Estimated by a model fitted to DFT

Crystal; Method; Remark; Work of separation [J/m^2]
orthorhombic ZrSi (111)/hexagonal Ta3AlC2 (0001) junction; ML-estimated r2SCAN+rVV10; -; 4.17
tetragonal BaMoO4 (001)/rhombohedral LaAlO3 (01-12) junction; ML-estimated r2SCAN+rVV10; -; 1.01
cubic Pd3Sn (100)/orthorhombic InGaN2 (100) [wurtzite (11-20)] junction; ML-estimated r2SCAN+rVV10; this method failed a lab check: work of separation; 2.23
tetragonal Ni2B (101)/cubic Ta (111) junction; ML-estimated r2SCAN+rVV10; -; 5.13